Neural-network predictions for known or invented materials (not calculations)

ML-PBEsol+U predicts that PdInTaO6 (P42nm) has a below-bandgap Fresnel reflectance of 0.227.
ML-hybrid DFT (HSE06) predicts that Cu2AsO4 (P-1) has a below-bandgap Fresnel reflectance of 0.125.
ML-hybrid DFT (HSE06) gives Ca4SmO(LaO3)3 (Cm) a below-bandgap Fresnel reflectance of 0.099.
ML-DFT (r2SCAN) gives Na2SrMg(NO4)2 (C2/c, no. 15) a below-bandgap Fresnel reflectance of 0.0516.
ML-hybrid DFT (HSE06) gives LiHF2 (R-3m) a below-bandgap Fresnel reflectance of 0.0274.
ML-DFT (r2SCAN) predicts that Ba6LaSc(BO3)6 (R-3c, no. 167) has a below-bandgap Fresnel reflectance of 0.083.
ML-hybrid DFT (HSE06) gives CsYHf2O6 (P2/m) a below-bandgap Fresnel reflectance of 0.083.
ML-hybrid DFT (HSE06) gives the cadmium manganese chloride Cd2MnCl6 (R3, no. 146) a below-bandgap Fresnel reflectance of 0.081.
ML-hybrid DFT (HSE06) predicts that the strontium manganese antimonide SrMn2Sb2 (P-3m1, no. 164) has a below-bandgap Fresnel reflectance of 0.259.
ML-r²SCAN+U and HSE06 gives LaMnSbO6 (P312) a below-bandgap Fresnel reflectance of 0.122.
ML-DFT (r2SCAN) predicts that Hg2NI (Pna2_1, no. 33) has a below-bandgap Fresnel reflectance of 0.183.
ML-hybrid DFT (HSE06) gives the thallium indium aluminum sulfide Tl4In3AlS8 (P4/nbm, no. 125) a below-bandgap Fresnel reflectance of 0.206.
ML-r²SCAN+U+rVV10 and HSE06 predicts that the indium iron chloride InFe3Cl12 (P2_1, no. 4) has a below-bandgap Fresnel reflectance of 0.081.
ML-hybrid DFT (HSE06) predicts that MgIn2Se2S2 (R-3m, no. 166) has a below-bandgap Fresnel reflectance of 0.162.
ML-hybrid DFT (HSE06) predicts that H28C19O7 (R3, no. 146) has a below-bandgap Fresnel reflectance of 0.0470.
ML-DFT (r2SCAN) gives Sr5Mg2SnP2O5 (I4/mmm) a below-bandgap Fresnel reflectance of 0.186.